Estimated by a model fitted to DFT

At the surrogate r²SCAN+rVV10 level, orthorhombic HfSi2 (021) deposited on rhombohedral BiI3 (01-12) (remark: this method failed a lab check: work of separation) shows a work of separation of 0.62 J/m².
At the surrogate r²SCAN+rVV10 level, fergusonite GdNbO4 (110) deposited on tetragonal RbAlF4 (100) shows a work of separation of 1.1 J/m².
At the surrogate r²SCAN+rVV10 level, P4/mmm TiAlN2(001) [rock salt (100)] on P-3m1 SrZn2P2(0001) (remark: this method failed a lab check: work of separation) shows a work of separation of 1.26 J/m².
At the surrogate r²SCAN+rVV10 level, Fm-3m Pd(110) on P63/mmc Hf3Al3C5(0001) shows a work of separation of 4.57 J/m².
At the surrogate r²SCAN+rVV10 level, the TiN (001)–ilmenite-structured MgTiO3 (0001) interface (remark: this method failed a lab check: a work of adhesion's change between two substrates) shows a work of separation of 0.93 J/m².
According to surrogate r²SCAN+rVV10, cubic ZrRu (100) deposited on c-BN (110) (remark: this method failed a lab check: work of separation) has a work of separation of 2.66 J/m².
According to surrogate r²SCAN+rVV10, α-Pt2Si (112) deposited on hexagonal TiSe (10-10) has a work of separation of 1.42 J/m².
At the surrogate r²SCAN+rVV10 level, Fm-3m Ni(100) on I4/mmm Bi2O2Se(103) (remark: this method failed a lab check: work of separation) shows a work of separation of 2.01 J/m².